Predictions of a model fitted to DFT for real and hypothetical materials (not first-principles results)

crystal & space group & theory & energy change from FM to the most stable non-FM ordering [meV per magnetic atom] \\
\hline
Co$_{3}$Pd$_{5}$Be$_{2}$ & C2/m & ML-r2SCAN & 10 \\